Output of a DFT surrogate for materials that may not exist:

[ML-DD-r²SCANH with spin-orbit coupling] monoclinic CdNd2S4 (#12) (remark: 4f levels left out): DD-r2SCANH minimum direct gap minus fundamental gap = 0.096 eV
[ML-DD-r²SCANH with spin-orbit coupling] tetragonal TlSe (#87): DD-r2SCANH minimum direct gap minus fundamental gap = 0.245 eV
[ML-DD-r²SCANH with spin-orbit coupling] rhombohedral Mo3Mg2Ba4C9O15N9 (#146): DD-r2SCANH minimum direct gap minus fundamental gap = 0.025 eV
[ML-DD-r²SCANH with spin-orbit coupling] tetragonal WPbSe4 (#88): DD-r2SCANH minimum direct gap minus fundamental gap = 0.142 eV
[ML-DD-r²SCANH with spin-orbit coupling] orthorhombic InMg2SbO6 (#54): DD-r2SCANH minimum direct gap minus fundamental gap = 0.009 eV
[ML-DD-r²SCANH with spin-orbit coupling] trigonal Cd2MgPrCsS5 (#156) (remark: 4f levels left out): DD-r2SCANH minimum direct gap minus fundamental gap = 0.037 eV
[ML-DD-r²SCANH with spin-orbit coupling] tetragonal PbCaLi2F8 (#82): DD-r2SCANH minimum direct gap minus fundamental gap = 0.038 eV
[ML-DD-r²SCANH with spin-orbit coupling] LaCuMgS3 (Cmcm): DD-r2SCANH minimum direct gap minus fundamental gap = 0.174 eV
[ML-DD-r²SCANH with spin-orbit coupling] PbCuTeO6 (P312): DD-r2SCANH minimum direct gap minus fundamental gap = 0.091 eV
[ML-DD-r²SCANH with spin-orbit coupling] triclinic W2Ca3Sr3I2Cl2O10 (#1): DD-r2SCANH minimum direct gap minus fundamental gap = 0.021 eV
[ML-DD-r²SCANH with spin-orbit coupling] triclinic ZrTaO2I4 (#1): DD-r2SCANH minimum direct gap minus fundamental gap = 0.096 eV
[ML-DD-r²SCANH with spin-orbit coupling] tetragonal Ba3GeTe4 (#123): DD-r2SCANH minimum direct gap minus fundamental gap = 0.033 eV
[ML-DD-r²SCANH with spin-orbit coupling] monoclinic CaAsP (#9): DD-r2SCANH minimum direct gap minus fundamental gap = 0.199 eV
[ML-DD-r²SCANH with spin-orbit coupling] triclinic Ga2Hg3Cu2S2Cl6 (#2): DD-r2SCANH minimum direct gap minus fundamental gap = 0.017 eV
[ML-DD-r²SCANH with spin-orbit coupling] Mg3Te2S (Immm): DD-r2SCANH minimum direct gap minus fundamental gap = 0.218 eV
[ML-DD-r²SCANH with spin-orbit coupling] orthorhombic Ba4Si3Ge3O16 (#43): DD-r2SCANH minimum direct gap minus fundamental gap = 0.021 eV
[ML-DD-r²SCANH with spin-orbit coupling] LaZnAsO (R-3m): DD-r2SCANH minimum direct gap minus fundamental gap = 0.009 eV
[ML-DD-r²SCANH with spin-orbit coupling] HfGe2O6 (Pmn21): DD-r2SCANH minimum direct gap minus fundamental gap = 0.011 eV
[ML-DD-r²SCANH with spin-orbit coupling] tetragonal InBe2AgTe4 (#82): DD-r2SCANH minimum direct gap minus fundamental gap = 0.103 eV
[ML-DD-r²SCANH with spin-orbit coupling] tetragonal GaNaSe2 (#141): DD-r2SCANH minimum direct gap minus fundamental gap = 0.139 eV
[ML-DD-r²SCANH with spin-orbit coupling] Al4CoRh3O12 (Amm2): DD-r2SCANH minimum direct gap minus fundamental gap = 0.034 eV
[ML-DD-r²SCANH with spin-orbit coupling] monoclinic Ag3InTa2O8 (#12): DD-r2SCANH minimum direct gap minus fundamental gap = 0.082 eV
[ML-DD-r²SCANH with spin-orbit coupling] Sr2MgMoO6 (Pmc21): DD-r2SCANH minimum direct gap minus fundamental gap = 0.020 eV
[ML-DD-r²SCANH with spin-orbit coupling] rhombohedral In2Ca3Te6 (#146): DD-r2SCANH minimum direct gap minus fundamental gap = 0.004 eV